Estimated by a model fitted to DFT

ML-predicted r²SCAN+rVV10 run on Ag(001) deposited on BiOCl(001) (remark: this method failed a lab check: a work of adhesion's change between two substrates) finished: work of separation = 0.51 J/m²
ML-predicted r²SCAN+rVV10 run on P213 PtAl(110) on Pm-3m YPt3(100) finished: work of separation = 3.98 J/m²
ML-predicted r²SCAN+rVV10 run on MgAu(111) grown on CoGa(110) finished: work of separation = 2.25 J/m²
ML-predicted r²SCAN+rVV10 run on BaNb4O6(001) grown on TiAl(001) finished: work of separation = 2.91 J/m²
ML-predicted r²SCAN+rVV10 run on Co2MnSi(110) grown on Sr3Sn2O7(100) (remark: this method failed a lab check: work of separation) finished: work of separation = 0.82 J/m²
ML-predicted r²SCAN+rVV10 run on Co2FeAl(111) grown on Ag2F(01-11) finished: work of separation = 2.29 J/m²
ML-predicted r²SCAN+rVV10 run on Zr2Se(100) grown on Nb3Te(110) finished: work of separation = 2.6 J/m²
ML-predicted r²SCAN+rVV10 run on Ti3InN(110) grown on monoclinic Ga2O3(100) (remark: this method failed a lab check: work of separation) finished: work of separation = 2.62 J/m²
ML-predicted r²SCAN+rVV10 run on LaTe(100) grown on Sc3InN(100) finished: work of separation = 1.7 J/m²
ML-predicted r²SCAN+rVV10 run on Sc3InN(110) grown on LaRu2(110) finished: work of separation = 3.16 J/m²
ML-predicted r²SCAN+rVV10 run on Mo2N(001) grown on Cu2HgSiTe4(001) (remark: this method failed a lab check: work of separation) finished: work of separation = 2.15 J/m²
ML-predicted r²SCAN+rVV10 run on YNi2(100) grown on NbP(103) finished: work of separation = 3.3 J/m²
ML-predicted r²SCAN+rVV10 run on SrHfO3(101) grown on GaAs(100) finished: work of separation = 1.37 J/m²
ML-predicted r²SCAN+rVV10 run on Im-3m V(100) on Pnma PtGe(011) finished: work of separation = 3.39 J/m²
ML-predicted r²SCAN+rVV10 run on MnSb(10-10) grown on V3Sb(110) finished: work of separation = 3.63 J/m²
ML-predicted r²SCAN+rVV10 run on Pt5Se4(001) grown on NbIr3(100) finished: work of separation = 2.95 J/m²